Properties predicted by machine learning for known or invented materials

a-Ga6Ge45S32Te17 by ML-r2SCAN+D3 (remark: a learned potential made the glass) -> formation energy -0.1 eV per atom
Os (0001) on LaScO3 (100) by ML-r2SCAN+rVV10 with HSE06 band edges -> n-type Schottky barrier 2.5 eV
Gd3GeC in Cmcm, Va_{C}⁰, C-rich by ML-r2SCAN -> E_f 1.0 eV
1L-WSi2N4 supported on NiSi2 (110) by ML-r2SCAN+rVV10 -> work of adhesion W_adh for rigid separation 0.3 J/m2
Pd3Sn–AlN (10-10) interface by ML-r2SCAN -> interfacial energy γ 2.3 J/m2
TaZn2Sn2Mo in C2/m by ML-r2SCAN -> elastic shear modulus 62 GPa
1L-PtSe2 supported on Cd (0001) by ML-r2SCAN+rVV10 with HSE06 band edges (remark: this method failed a lab check) -> n-type Schottky barrier 0.6 eV
CaScSbO2F4(11-22) surface in P63/mcm, from the bulk band edges by ML-r2SCAN -> VBM depth below vacuum 6.2 eV
ZrGe3(0001) surface in P3m1 by ML-r2SCAN -> CO adsorption energy using the regularized-restored SCAN (r²SCAN) functional -0.6 eV
MgRh in Pm-3m by ML-PBEsol -> elastic shear modulus 63 GPa
Li2TlCa4InO8 in P4mm by ML-r2SCAN+rVV10 -> effective mass of electrons 0.4 m0
Hf4GeC3 in P63/mmc by ML-r2SCAN -> elastic shear modulus 144 GPa
KCu2CrCl8 in P-1 by ML-r2SCAN+U and HSE06 -> ε_∞ 3.3
AlAu/Al2O3 stack, with 4.5 O/nm² at the interface by ML-r2SCAN (remark: a learned potential made the glass; this method failed a lab check) -> WF_eff 4.3 eV
KCaCu2(BO3)2F in P-31c by ML-r2SCAN -> ε_∞ 3.1
Zr5NbZn4 in P4/mmm by ML-r2SCAN -> incompressibility 113 GPa